Estimated by a model fitted to DFT

monoclinic HfO2 [P21/c, no. 14], Be–Sc defect pair (Be_i–Sc_Hf); ML-predicted DFT-HSE06; E_bind for neutral pair from neutral constituents (energy released on pairing) 3.86 eV